# Learned estimates of DFT results for possibly hypothetical materials (not simulated directly)

formula; space group; method; electronic dielectric constant
Bi4S18Sn2Te3; P212121; ML-DFT-HSE06; 8
In4LaN6Sc; P-4m2; ML-DFT-HSE06; 6.4
KClO4·Br2O; C2/c; ML-DFT-r2SCAN; 2.9
Ba3Cs2LaNb3O14; R3m; ML-DFT-HSE06; 3.8